Task: estimate the ML-HSE06+SOC result for the In$_{0.75}$Ga$_{0.25}$As$_{0.8125}$Sb$_{0.1875}$/GaP$_{1-x}$Sb$_{x}$ (x = 0.4375) interface, coherently strained to (001)-oriented AlAs (remark: this method failed a lab check).
Answer: hole barrier from In$_{0.75}$Ga$_{0.25}$As$_{0.8125}$Sb$_{0.1875}$ into GaP$_{0.5625}$Sb$_{0.4375}$ 0.2 eV